1. Au(100)–ML Bi2Se3 interface: ML-r2SCAN+rVV10 W_ad (unrelaxed) 0.8 J m⁻²
2. Fm-3m ThSe(100) on Pnma PbCl2(001), fit 3: ML-r2SCAN+rVV10 with HSE06 band edges (remark: this method failed a lab check) barrier height Φ_Bn 0.3 eV
3. MoAl5 (P6_322, hexagonal), aluminum vacancy hopping, path: the easiest: ML-r2SCAN on a learned potential's paths E_mig 0.6 eV
4. Zr3MnSi2(111) (Fmm2, orthorhombic): ML-RPBE DFT (RPBE) adsorption energy for C* 1.1 eV
5. Nb (Im-3m), dilute Ge solute: ML-r²SCAN impurity solution energy relative to its pure element -1.0 eV
6. In0.25Ga0.75As0.375P0.625/In0.5Al0.5As0.75Sb0.25 heterojunction on GaAs(001): ML-HSE06 + SOC (remark: this method failed a lab check) electron barrier from In0.25Ga0.75As0.375P0.625 into In0.5Al0.5As0.75Sb0.25 -0.1 eV
7. ZnMn2Se3 (Cc), S on Se's site: an ML model of the study of a defect (r2SCAN, against HSE06's band edges, with one trapped carrier's self-interaction removed) (remark: further charges may be stable) mid-gap defect formation energy in the most favourable chemical-potential limit 0.1 eV
8. CaIn2GeN4 (I-42m, tetragonal): ML-HSE06 with spin-orbit coupling where it matters, over all directions CBM effective mass 0.20 m_0